Rough figures, taken from calculations and perturbed at random

HfO4Si in I41/amd, P_{Si}-H_{i} complex by approximate DFT-HSE06 (remark: some electrons of P_Si–H_i(-4) may be the host's own) → (2−/4−) level's depth below the conduction band minimum 0.46 eV
rhombohedral perovskite AlLaO3, V_{La} defect by approximate DFT-HSE06 → (0/−) level's depth below the conduction band minimum 4.62 eV